Estimates, from a fitted model

# ML-estimated elastic constant C13 [GPa]; ML-estimated thermal conductivity [W/(m K)]; ML-estimated Debye θ [K]; ML-estimated atomic volume [Å³]
EuF4Na 41.7 3.4 336 13.49
Cu2SiO4 82 5.4 479 10.56
MgB1.9Mn0.1 (P6/mmm) 33.3 45 944 9.84
As2F13I7Sr 7.3 0.80 135 24.2
MnSb4Zr 37.8 3.4 260 23.7
manganese tetrachloride (MnCl4) 7.3 1.5 188 24.6
Ba6I8In2O23 29.6 1.0 228 18.53
Zn0.97Mn0.03O2H2 (P-3m1) 20.2 6.6 350 10.26
ZrSiS4 25.7 2.8 319 21.9
NaTlCd3Te3S2 23.8 0.59 152 29.6
AgCeSn5 41.1 13 199 25.8
Ga0.66Sc0.34N (P63mc) 124 13 571 12.00
Pb2Sc 45.3 18 174 25.5
La1.92Sr0.08CuO4 97 3.3 411 13.81
La1.72Sr0.28CuO4 99 2.6 421 13.36
NdOs2Ge2 109 17 278 18.08
Cl9Eu3NiRb 17.6 1.0 196 26.4
Sr0.54Ga1.46CuO4 76 3.2 389 12.88
Mg0.99Mn0.01O2H2 8.3 16 576 8.19
OsS4Sr2 40.4 1.2 252 22.9
As4Ba5O15 45.9 2.3 329 15.77
cobalt(III) oxide (Co2O3) 167 17 619 8.95
CsLiO4Se 16.9 1.3 241 17.91
CsY4F13 53 2.4 371 14.14
C2Fe2GaTi 112 8 536 10.76
Al0.8Ti1.2 (P4/mmm) 74 18 489 16.75
SrCl0.03Br0.97F 36.0 1.4 254 21.6
CEr2F2 55 4.2 368 14.50
Co3Ge 106 25 391 11.36
Be0.97O0.03 16.5 120 1341 8.16
Ti0.9Zr2.1Al 85 13 301 20.0
N3Cl 4.52 2.6 184 18.49